Estimates for ideal, clean interfaces

Calculations on spinel magnesium scandium sulfide (100)/CdSb-type zinc monoarsenide (100) with ML-r2SCAN+rVV10 yield a work of separation of 1.14 J/m².
Calculations on orthorhombic Sr2In2O5(100)/tetragonal silver gallium selenide (101) with ML-r2SCAN+rVV10 yield a work of separation of 1.75 J/m².
With ML-r2SCAN+rVV10, we obtain for cubic barium fluoride (111)/rhombohedral magnesium titanate (0001) a work of separation of 0.76 J/m².
With ML-r2SCAN+rVV10, we obtain for bcc potassium(110)/tetragonal copper aluminum disulfide (110) (remark: this method failed a lab check: work of separation) a work of separation of 0.88 J/m².
With ML-r2SCAN+rVV10, we obtain for cubic MgAg(110)/hexagonal InGaO3(0001) (remark: this method failed a lab check: work of separation) a work of separation of 1.95 J/m².
Calculations on tetragonal copper gallium diselenide (110)/orthorhombic potassium niobate (010) with ML-r2SCAN+rVV10 yield a work of separation of 0.88 J/m².
Calculations on cubic Ba3SnO(111)/β′-NbRu(101) with ML-r2SCAN+rVV10 yield a work of separation of 2.22 J/m².
Calculations on orthorhombic hafnium monosilicide (210)/tetragonal cobalt distannide (101) with ML-r2SCAN+rVV10 yield a work of separation of 2.12 J/m².
With ML-r2SCAN+rVV10, we obtain for rhombohedral barium titanate (11-20)/tetragonal copper gallium diselenide (101) a work of separation of 0.71 J/m².
Calculations on cubic TiW(110) [bcc (110)]/hexagonal ZrNi3(0001) with ML-r2SCAN+rVV10 yield a work of separation of 4.56 J/m².
Calculations on cubic yttrium antimonide (100)/oP10-CrB4(100) with ML-r2SCAN+rVV10 yield a work of separation of 2.59 J/m².
With ML-r2SCAN+rVV10, we obtain for tetragonal tantalum arsenide (103)/hexagonal magnesium diboride (10-10) a work of separation of 2.32 J/m².
Calculations on hexagonal manganese arsenide (10-10)/cubic germanium telluride (111) with ML-r2SCAN+rVV10 (remark: this method failed a lab check: work of separation) yield a work of separation of 0.67 J/m².
Calculations on Chevrel-phase Mo3Te4(10-11)/chalcopyrite CuBS2(101) with ML-r2SCAN+rVV10 (remark: this method failed a lab check: work of separation) yield a work of separation of 0.74 J/m².
With ML-r2SCAN+rVV10, we obtain for WC-type zirconium monotelluride (10-11)/tetragonal PdHg(101) a work of separation of 2.22 J/m².
With ML-r2SCAN+rVV10, we obtain for face-centered cubic silver(110)/orthorhombic YCuS2(101) (remark: this method failed a lab check: work of separation) a work of separation of 1.04 J/m².
Calculations on I4/mcm TiSb2(101) on I41/amd Sn(101) with ML-r2SCAN+rVV10 yield a work of separation of 1.22 J/m².
With ML-r2SCAN+rVV10, we obtain for hexagonal nickel nitride (0001)/tetragonal K2HgO2(001) (remark: this method failed a lab check: work of separation) a work of separation of 0.59 J/m².
With ML-r2SCAN+rVV10, we obtain for P63/mmc Ru2B3(10-10) on R-3m PtCoO2(01-12) a work of separation of 3.53 J/m².
With ML-r2SCAN+rVV10, we obtain for B27-TiB(001)/cubic ScNiBi(110) (remark: this method failed a lab check: work of separation) a work of separation of 3.21 J/m².
With ML-r2SCAN+rVV10, we obtain for Cmmm Ta5B6(010) on P21/c Ag2SiS3(001) (remark: this method failed a lab check: work of separation) a work of separation of 1.38 J/m².
With ML-r2SCAN+rVV10, we obtain for body-centered tetragonal indium(101)/α2-Ti3Al(0001) a work of separation of 2.53 J/m².
Calculations on α-W(110)/chalcopyrite CaGeN2(100) with ML-r2SCAN+rVV10 (remark: this method failed a lab check: work of separation) yield a work of separation of 4.16 J/m².
With ML-r2SCAN+rVV10, we obtain for cubic HoTl(100)/cubic aluminum phosphide (100) (remark: this method failed a lab check: work of separation) a work of separation of 2.73 J/m².
With ML-r2SCAN+rVV10, we obtain for kagome CoSn(0001)/hexagonal magnesium(10-10) a work of separation of 2.44 J/m².
Calculations on Pnma Cr3C(011) on Pm-3m TlCl(110) with ML-r2SCAN+rVV10 (remark: this method failed a lab check: work of separation) yield a work of separation of 1.48 J/m².
Calculations on perovskite yttrium chromite (001)/cubic indium arsenide (110) with ML-r2SCAN+rVV10 yield a work of separation of 0.82 J/m².
Calculations on aluminum(001) bonded to tin dioxide (110) with ML-r2SCAN+rVV10 (remark: this method failed a lab check: a work of adhesion's change between two substrates) yield a work of separation of 2.02 J/m².
Calculations on hexagonal tungsten disulfide (0001)/CaFe2O4-type strontium indate (001) with ML-r2SCAN+rVV10 yield a work of separation of 0.47 J/m².
With ML-r2SCAN+rVV10, we obtain for emplectite BiCuS2(100)/cubic strontium fluoride (111) a work of separation of 0.41 J/m².
Calculations on orthorhombic YGe(001)/hexagonal zinc oxide (10-10) with ML-r2SCAN+rVV10 (remark: this method failed a lab check: work of separation) yield a work of separation of 2.34 J/m².
Calculations on tetragonal niobium arsenide (101)/cubic titanium cobalt antimonide (110) with ML-r2SCAN+rVV10 (remark: this method failed a lab check: work of separation) yield a work of separation of 2.73 J/m².